{"formula": "BiScB2O6", "sg": "C2/c", "case": "(30-1) surface", "xc": "ML-DFT (r2SCAN)", "estimated surface bandgap E_g [eV]": 3.69}
{"formula": "triclinic BaS2O7 (barium pyrosulfate)", "sg": "P-1", "case": "(01-1)-oriented surface", "xc": "ML-DFT (r2SCAN)", "estimated surface bandgap E_g [eV]": 5.51}
{"formula": "orthorhombic KEuBr3(010) surface", "sg": "Pnma", "xc": "ML-r2SCAN+rVV10", "estimated surface bandgap E_g [eV]": 1.31}
{"formula": "rhombohedral Cs4K8Hg3P6(10-14) surface", "sg": "R-3m", "xc": "ML-r2SCAN+rVV10", "estimated surface bandgap E_g [eV]": 0.94}
{"formula": "monoclinic Sn2Cu3VS6(100) surface", "sg": "C2/c", "xc": "ML-DFT (r2SCAN)", "estimated surface bandgap E_g [eV]": 0.31}
{"formula": "orthorhombic SrAl4S7(100) surface", "sg": "Pnma", "xc": "ML-DFT (r2SCAN)", "estimated surface bandgap E_g [eV]": 2.96}
{"formula": "orthorhombic PbEr2Se4(010) surface", "sg": "Pnma", "xc": "ML-r2SCAN+rVV10", "remark": "4f levels left out", "estimated surface bandgap E_g [eV]": 1.81}
{"formula": "MgAl4O7", "sg": "C2/c", "case": "(100) surface", "xc": "ML-DFT (r2SCAN)", "estimated surface bandgap E_g [eV]": 4.48}
{"formula": "Sr2Re6S11", "sg": "R-3c", "case": "(11-20) surface", "xc": "ML-DFT (r2SCAN)", "estimated surface bandgap E_g [eV]": 0.74}
{"formula": "orthorhombic BaAu2PbSe4(001) surface", "sg": "I222", "xc": "ML-r2SCAN+rVV10", "estimated surface bandgap E_g [eV]": 0.56}
{"formula": "FrBO2", "sg": "R-3c", "case": "(10-11) surface", "xc": "ML-DFT (r2SCAN)", "estimated surface bandgap E_g [eV]": 3.21}
{"formula": "orthorhombic BiCoMn2O6(120) surface", "sg": "Pca2_1", "xc": "ML-r2SCAN+U", "estimated surface bandgap E_g [eV]": 0.69}